{"compound": "single-layer gallium telluride in contact with titanium (0001)", "method": "ML-r2SCAN+rVV10 with HSE06 band edges", "remark": "this method failed a lab check", "electron barrier [eV]": 0.67}
{"compound": "single-layer h-BN in contact with Nb2CS2", "method": "ML-r2SCAN+rVV10 with HSE06 band edges", "remark": "this method failed a lab check", "electron barrier [eV]": 3.98}
{"compound": "single-layer platinum ditelluride in contact with CuZn (110)", "method": "ML-r2SCAN+rVV10 with HSE06 band edges", "remark": "this method failed a lab check", "electron barrier [eV]": 0.75}
{"compound": "monolayer Bi2Te3 on Bi(01-12)", "method": "ML-r2SCAN+rVV10 with HSE06 band edges", "remark": "this method failed a lab check", "electron barrier [eV]": -0.65}
{"compound": "single-layer zirconium disulfide in contact with gold (110)", "method": "ML-r2SCAN+rVV10 with HSE06 band edges", "remark": "this method failed a lab check", "electron barrier [eV]": 0.33}
{"compound": "monolayer ZrNCl on Ag(100)", "method": "ML-r2SCAN+rVV10 with HSE06 band edges", "remark": "this method failed a lab check", "electron barrier [eV]": 0.11}
{"compound": "single-layer tin monosulfide in contact with zinc (0001)", "method": "ML-r2SCAN+rVV10 with HSE06 band edges", "remark": "this method failed a lab check", "electron barrier [eV]": 0.89}
{"compound": "single-layer tin selenide in contact with arsenic (0001)", "method": "ML-r2SCAN+rVV10 with HSE06 band edges", "remark": "this method failed a lab check", "electron barrier [eV]": 1.03}